{"formula": "ScMo5", "sg": "C2/m", "case": "(001) surface", "xc": "an ML model of the study of adsorption in HSE06+D4 (starting from r²SCAN's structures)", "adsorption energy of CO by HSE06+D4 [eV]": -2.92}
{"formula": "a-Hf–Al–Zr–Ta–O (15.5 at.% Hf, 10 at.% Al, 5.9 at.% Zr, 3.1 at.% Ta and 65.5 at.% O)", "xc": "ML-r²SCAN+rVV10", "remark": "a learned potential made the glass", "formation energy [eV/atom]": -3.52}